# Neural-network predictions for materials that may not exist (not first-principles results)

Crystal & Symmetry & Method & m*$_{DOS}$ (electrons) [m_0] \\
\hline
orthorhombic SN$_{2}$F$_{5}$ & Immm, orthorhombic & ML-r²SCAN+U+rVV10 & 10.1 \\